Estimates from a network trained on simulations for possibly hypothetical materials.

- PtTe₂ contact to 1L-SnS₂: ML-r2SCAN+rVV10 unrelaxed work of adhesion 0.3 J m-2
- H21C26Br4F7 (Cm): ML-r2SCAN+rVV10 conduction-band effective mass 5 m0
- interface between Cu(111) and Hf-terminated SrHfO₃(010) (orthorhombic perovskite type): ML-r2SCAN+rVV10 (remark: this method failed a lab check) interface separation energy 1.2 J m-2
- Ag2ZnGeTe4 (I-4): ML-r2SCAN+D4 shear elastic modulus 16 GPa